The numbers that follow are not calculations or measurements: all are machine-learned estimates of what the specified method would give. Some random noise has been added.

Estimated neutral binding energy (referenced to the two isolated neutral defects, positive if pairing is favoured) for the nearest-neighbour configuration of a single H atom replacing O and the Cl_O substitutional defect in wurtzite BeO (ML-HSE06): 4.06 eV.
Evaluating the pair binding energy for the first-neighbour pair formed by the Bi_In substitutional defect and interstitial Ni in InGaAs2 (remark: all defects neutral) with ML-HSE06 gives 0.1 eV.
Using ML-HSE06, we find that the defect-pair binding energy (all species neutral, positive for attraction) for the first-neighbour pair formed by an extra Ti atom between lattice sites and one vanadium atom in an interstitial position in rock-salt MgO is 4.65 eV.
System: Ag on the Ti sublattice adjacent to vanadium at an interstitial site in rutile TiO2; functional: ML-HSE06; neutral binding energy (referenced to the two isolated neutral defects, positive if pairing is favoured): 5.8 eV.
Turning to substitutional Te on the O site directly beside Au at an interstitial site in bixbyite In2O3, the ML-HSE06 neutral-pair binding energy amounts to -0.03 eV.
